# Machine-learning estimates for possibly hypothetical materials (not simulated directly)

ML-r²SCAN+rVV10 run on Pd₂B(101) [Pnnm]/GaAs(100) [F4̄3m] interface, fit 2 (remark: this method failed a lab check) finished: separation work = 1.95 J m⁻²